Machine-learning estimates for real and hypothetical materials

MgBe3Cd4Se8 (P-1), at 300 K by ML-r²SCAN+rVV10 -> isotopically pure lattice thermal conductivity 4.3 W/(m K)
P₂₂.₁Al₁₁.₉O₅₁.₄N₁₄.₅ glass by ML-r²SCAN+rVV10 (remark: a learned potential made the glass) -> density 2.69 g/cm³
SrIn₄Ga₂Sb₂As₄ (P2₁/c, No. 14) by ML-HSE -> electronic permittivity 13.8
amorphous Ge28As25Ta6Te41 by ML-r²SCAN (remark: a learned potential made the glass) -> static dielectric constant 22.5
La/Sr-doped SiO₂ glass (16 cation % La and 8 cation % Sr) by ML-r²SCAN with HSE06's shift (remark: a learned potential made the glass; this method failed a lab check) -> predicted Tauc gap 6.59 eV
Na10LiSi2Ag2P7 (C2) by ML-r²SCAN -> hole mass 1.18 m_e
In0.75Al0.25As/Al0.3125Ga0.6875Sb on GaSb(001) by ML-HSE06 + SOC (remark: this method failed a lab check) -> electron barrier from the first layer into the second 0.86 eV
germanium-antimony-selenium glass (7 at.% Ge, 20 at.% Sb and 73 at.% Se) by ML-r²SCAN+rVV10 (remark: a learned potential made the glass) -> density 4.76 g/cm³
Pm-3m RuAl(100) on Pnma BaSi2O5(100) by ML-r²SCAN+rVV10 with HSE06 band edges (remark: this method failed a lab check) -> electron barrier 2.00 eV
GdAgIn₃ (I4mm, No. 107) by ML-r²SCAN -> bulk modulus 66 GPa
Sr₂CaSi₆Pb₉ (C2/m, No. 12) by ML-r²SCAN -> predicted band gap 0.00 eV
PtS₂ monolayer in contact with Sb(011̄2) by ML-r²SCAN+rVV10 with HSE06 band edges (remark: this method failed a lab check) -> electron barrier 0.62 eV